Within ML-HSE06, a-Si<sub>0.8</sub>La<sub>0.16</sub>Al<sub>0.04</sub>O<sub>1.135</sub>N<sub>0.51</sub> (remark: a learned potential made the glass) is found to have a predicted gap with tail states of 4.51 eV.
Within ML-r2SCAN on a learned potential's paths, Cu migration by the interstitial mechanism in ZrCu [Pm-3m] (path: the easiest) is found to have a migration barrier of 0.20 eV.